Values estimated by a neural network for possibly hypothetical materials (not first-principles results):

Calculations on PtAg₂O₃ in C2/c, #15 with ML-HSEsol yield a magnetic moment of 0.000 μ_B/atom.

Calculations on Al₉Rh₃Mg₂ in C2/c, #15 with ML-r²SCAN yield a CIELAB lightness L* of 77.5.